Values estimated by a neural network for real and hypothetical materials (not calculations):

glassy Si0.62Ta0.23Al0.15O2.04 by ML-r2SCAN with HSE06's shift (remark: a learned potential made the glass; this method failed a lab check) → predicted Tauc gap 5.22 eV
glassy Si0.74La0.13Y0.13O1.87 by an ML model of a learned potential → density 3.13 g/cm³